Estimated by a model fitted to DFT

Task: estimate the ML-estimated HSE06 result for aluminum on the germanium site next to interstitial beryllium in diamond-cubic Ge (Fd-3m).
Answer: association energy for Al_Ge(-1) + Be_i(0) → Al_Ge–Be_i(-1) 0.32 eV

Q: What does surrogate HSE06 give for phosphorus on the gallium site paired with interstitial oxygen in wurtzite GaN (P63mc)?
A: The pair binding energy at total charge +2 is 0.46 eV.

Q: What does surrogate HSE06 give for the C_Al-Be_i pair in corundum (Al2O3)?
A: The fixed-charge binding energy (q = +3) is 0.74 eV.

Task: estimate the ML-estimated HSE06 result for arsenic replacing a silicon atom beside substitutional silver on the hafnium sublattice in hafnon, HfSiO4.
Answer: pair binding energy (Ag_Hf(-3) + As_Si(-1) → Ag_Hf–As_Si(-4)) -0.55 eV

Task: estimate the ML-predicted HSE06 result for the Cl_C-P_Si complex in 3C-SiC.
Answer: binding energy for Cl_C(+1) + P_Si(+1) + 2 e⁻ → Cl_C–P_Si(0) 0.87 eV

Q: What does ML-predicted HSE06 give for the 1NN complex of the Fe-on-Ga substitution with substitutional Cu on the Ga site in ZB GaAs?
A: The fixed-charge binding energy (q = -1) is 0.17 eV.

Q: What does ML-estimated HSE06 give for the Mo_In-Li_i pair in bixbyite In2O3 (Ia-3)?
A: The binding energy (Fermi level at the host's own trapped hole's level) is -0.97 eV.

Task: estimate the estimated HSE06 result for a single In atom replacing Ga adjacent to a vacancy on the P sublattice in zinc-blende GaP.
Answer: binding energy of the complex formed via In_Ga(0) + v_P(-1) → In_Ga–v_P(-1) 0.63 eV

Task: estimate the surrogate HSE06 result for Ba substituting for Ge directly beside one Ga atom in place of a host Ge atom in α-quartz GeO2.
Answer: binding energy (positive if they attract) (between neutral defects) 1.76 eV

Task: estimate the ML-estimated HSE06 result for the Se_O substitutional defect adjacent to a single Li interstitial in β-Ga2O3.
Answer: association energy for Se_O(0) + Li_i(+1) → Se_O–Li_i(+1) 0.07 eV

Q: What does surrogate HSE06 give for an interstitial F atom and a single Sn atom replacing C on neighbouring sites in diamond?
A: The binding energy (positive if they attract) (between neutral defects) is 1.04 eV.

Q: What does ML-estimated HSE06 give for the nearest-neighbour configuration of Sr on the B sublattice and the Cu_B substitutional defect in bulk hexagonal BN?
A: The charge-conserving binding energy for Cu_B(0) + Sr_B(+1) → Cu_B–Sr_B(+1) is 1.98 eV.

Task: estimate the surrogate HSE06 result for a complex of C at a site normally held by N and substitutional Fe on the Al site at nearest-neighbour separation in w-AlN.
Answer: binding energy of the -1 complex 0.36 eV

Task: estimate the ML-estimated HSE06 result for As at a site normally held by O next to a single Na atom replacing Hf in HfZrO4 (Pc) (an ordered alloy).
Answer: pair binding energy (As_O(+5) + Na_Hf(-3) → As_O–Na_Hf(+2)) 3.98 eV

Q: What does estimated HSE06 give for In at a Zn site next to an extra, interstitial Co atom in wurtzite ZnO (P63mc)?
A: The reaction energy gain for In_Zn(+1) + Co_i(+1) → In_Zn–Co_i(+2) is -0.61 eV.

Q: What does surrogate HSE06 give for an As_O substitution paired with a N atom occupying an O site in cubic Sc2O3 (Ia-3)?
A: The association energy for As_O(+4) + N_O(+2) → As_O–N_O(+6) is 1.14 eV.